ML-DFT (r2SCAN) predicts that cubic NbCoSn (No. 216) has an electronic permittivity by r2SCAN of 22.

ML-hybrid DFT (HSE06) gives tetragonal Mg₁₁V₅O₁₆ (No. 139) an electronic permittivity of 3.6.

ML-hybrid DFT (HSE06) gives tetragonal Ce₂PuO₄Se (No. 123) an electronic permittivity of 5.9.

ML-DFT (r2SCAN) predicts that ScMgSiPS6 (R3) has an electronic permittivity by r2SCAN of 5.3.

ML-hybrid DFT (HSE06) gives orthorhombic Zn₂VO₄(OH) (No. 62) an electronic permittivity of 3.6.

ML-r2SCAN and r2SCAN+rVV10 gives Ag2HgGeSeS3 (Pc) an electronic permittivity of 7.8.

ML-HSE06, on the structure from r2SCAN predicts that rhombohedral MgMn₂GeO₆ (No. 146) has an electronic permittivity of 5.6.

ML-hybrid DFT (HSE06) predicts that monoclinic Sr₁₀Eu₃Ta₃Bi₄O₃₂ (No. 12) has an electronic permittivity of 4.2.

ML-DFT (r2SCAN) predicts that CuNi3O4 (I4/mmm) has an electronic permittivity by r2SCAN of 7.4.

ML-r2SCAN+U and HSE06 gives Mn4H17P9O23 (P1) an electronic permittivity of 2.4.

ML-hybrid DFT (HSE06) predicts that triclinic NaLiSi₂Mo₂O₉ (No. 2) has an electronic permittivity of 4.2.

ML-hybrid DFT (HSE06) predicts that monoclinic CuPtO₃ (No. 12) has an electronic permittivity of 6.2.

ML-DFT (r2SCAN) gives ZrTiS4 (C222) an electronic permittivity of 11.

ML-HSEsol predicts that orthorhombic Cs₂SiP₂ (No. 72) has an electronic permittivity of 5.0.

ML-r2SCAN and r2SCAN+rVV10 gives BaSnP2 (I-42d) an electronic permittivity of 9.

ML-DFT (r2SCAN) predicts that monoclinic MgLa₄HfN₆ (No. 8) has an electronic permittivity of 8.